Estimated by a model fitted to DFT

We ran surrogate HSE06 on an extra Mn atom between lattice sites adjacent to a vacancy left by a missing O atom in InGaZnO4 (P2/m) (an ordered alloy) and found that its charge-neutral pair binding energy is 0.76 eV.

We ran ML-HSE06 on migration of interstitial Si in ZnO (P63mc) (wurtzite, charge +2) and found that its rate-limiting migration barrier is 1.06 eV.

We ran ML-r2SCAN on Fe(i) in the 0 charge state in In0.5Ga0.5As, with In and Ga in alternate (001) planes (the real alloy is mostly random) and found that its energy barrier for diffusion (excluding formation) is 0.33 eV.

When Lu on Ga's site next to interstitial Li in β-Ga2O3 (C2/m) is calculated with surrogate HSE06, the neutral-state association energy is 0.06 eV.

We ran estimated HSE06 on the As_N-Li_i complex in c-BN and found that its energy lowering upon pairing, As_N(0) + Li_i(-1) → As_N–Li_i(-1) is 1.2 eV.

When the Ga_Be-N_O pair in wurtzite BeO is calculated with surrogate HSE06 (remark: shallow levels aren't counted), the location of ε(+1/0) above the valence band edge is 1.43 eV.

We ran surrogate r2SCAN on Te in interstitial configuration carrying total charge +1 in Ge (Fd-3m) (diamond-cubic) and found that its hopping barrier for long-range diffusion is 1.22 eV.

When a Hf_La substitution beside Ga on the O site in hexagonal La2O3 is calculated with surrogate HSE06, the neutral complex dissociation energy is 2.84 eV.

When the Mg_Si-Na_i complex in α-quartz SiO2 is calculated with estimated HSE06 (remark: shallow levels aren't counted), the ε(0/-1) above the valence band maximum is 2.1 eV.

When sodium substituting for silicon beside beryllium substituting for hafnium in hafnon (HfSiO4) is calculated with estimated HSE06 (remark: shallow levels aren't counted), the ε(-1/-2) measured down from the conduction band edge is 5.27 eV.

When Al occupying one Zr site as a nearest neighbour of a single N interstitial in monoclinic ZrO2 is calculated with ML-HSE06 (remark: shallow levels aren't counted), the E(0/-2) − E_VBM is 3.02 eV.

We ran ML-HSE06 on the 0 state of B interstitial in C (diamond-cubic) and found that its migration barrier is 1.35 eV.

We ran ML-estimated HSE06 on substitutional C on the Si sublattice next to a Ti atom occupying a Si site in 4H-SiC and found that its binding energy (positive if they attract) (between neutral defects) is 0.07 eV.

When an Al atom at an interstitial site beside P replacing an Al atom in α-Al2O3 is calculated with ML-estimated HSE06, the pair binding energy (P_Al(+2) + Al_i(+3) → P_Al–Al_i(+5)) is -1.95 eV.

When Cd on In's site next to Sr on In's site in zinc-blende InP is calculated with surrogate HSE06, the binding energy for all-neutral constituents is 0.56 eV.

We ran surrogate HSE06 on a complex of the Si vacancy and a Li_i interstitial in beta-Si3N4 and found that its binding energy associated with v_Si(-2) + Li_i(+1) → v_Si–Li_i(-1) is 3.12 eV.

We ran ML-predicted HSE06 on a boron atom occupying a tin site paired with a tungsten atom occupying a tin site in rutile SnO2 (P42/mnm) (remark: shallow levels aren't counted) and found that its thermodynamic +2/+1 level above the valence band is 0.18 eV.

When a nearest-neighbor pair of the germanium vacancy and sodium in place of one germanium atom in zinc-blende SiGe (F-43m) (an ordered alloy) is calculated with surrogate HSE06 (remark: shallow levels aren't counted), the ε(+1/0) − E_V is 0.05 eV.

We ran ML-predicted HSE06 on the O_S-Cu_i pair in tungstenite (WS2) (P63/mmc) (remark: shallow levels aren't counted) and found that its CBM-referenced depth of ε(0/-1) is 0.05 eV.

When an interstitial Fe atom as a nearest neighbour of substitutional N on the O site in ceria (CeO2) is calculated with surrogate HSE06 (remark: shallow levels aren't counted), the +8/+7 charge-state transition energy above the VBM is 0.68 eV.

When Co at an interstitial site with interstitial O as its nearest neighbour in 2H-AlN is calculated with estimated HSE06, the energy released by the reaction Co_i(+1) + O_i(-1) → Co_i–O_i(0) is 2.09 eV.

We ran ML-estimated HSE06 on a Si atom occupying an In site beside Cu in place of one In atom in bixbyite In2O3 (Ia-3) and found that its binding energy of the 0 complex is 0.88 eV.

When Ga substituting for Si next to P on the Si site in silicon is calculated with estimated HSE06, the binding energy associated with Ga_Si(-1) + P_Si(+1) → Ga_Si–P_Si(0) is 0.78 eV.

When the nearest-neighbour configuration of K substituting for Ga and a single B atom replacing Ga in alpha-GaN is calculated with ML-predicted HSE06, the energy released by the reaction B_Ga(0) + K_Ga(-1) → B_Ga–K_Ga(-1) is 1.14 eV.

When F on O's site next to interstitial N in rutile GeO2 is calculated with ML-estimated HSE06, the pair binding energy (F_O(+1) + N_i(0) → F_O–N_i(+1)) is 0.31 eV.

We ran ML-predicted HSE06 on a Sr_Zr substitution paired with Zr at a Hf site in HfZrO4 (Pc) (an ordered alloy) and found that its binding energy (positive if they attract) (Sr_Zr(-2) + Zr_Hf(0) → Sr_Zr–Zr_Hf(-2)) is 0.08 eV.

When the nearest-neighbour pair of an extra Cr atom between lattice sites and O substituting for S in bulk 2H-MoS2 is calculated with ML-HSE06, the pair binding energy for a Fermi level at the conduction band's bottom is 0.2 eV.

We ran estimated HSE06 on the nearest-neighbour pair of Re substituting for Hf and K occupying one Hf site in monoclinic HfO2 (P21/c) and found that its binding energy (positive if they attract) (K_Hf(-3) + Re_Hf(+3) → K_Hf–Re_Hf(0)) is 2.54 eV.

We ran ML-r2SCAN on In in interstitial configuration with charge +1 in TiO2 (rutile) and found that its migration enthalpy is 1.19 eV.

We ran ML-predicted HSE06 on Cl on O's site next to Na on Si's site in sinoite (Si2N2O) and found that its binding energy (attraction positive) for Cl_O(+1) + Na_Si(+1) → Cl_O–Na_Si(+2) is 1.17 eV.

We ran ML-HSE06 on the O interstitial next to one Cl atom in an interstitial position in zinc-blende BAs and found that its binding energy (positive if they attract) (Fermi level at the valence band's top) is 0.83 eV.